Machine-learning estimates, not calculations

With ML-DFT-HSE06, we obtain for the complex formed by an interstitial copper atom and substitutional arsenic in diamond cubic elemental silicon (remark: shallow levels aren't counted) a transition level below conduction band (+1/0) of 0.38 eV.

Calculations on interstitial F next to interstitial O in monoclinic ZrO2 (P21/c) with ML-estimated DFT-HSE06 (remark: shallow levels aren't counted) yield a transition level below conduction band (-1/-3) of 2.61 eV.

Calculations on the complex formed by an interstitial hydrogen atom and a hafnium-on-gallium substitution in wurtzite gallium(III) nitride (P63mc, hexagonal) with ML-predicted DFT-HSE06 (remark: shallow levels aren't counted) yield a transition level below conduction band (+2/0) of 1.1 eV.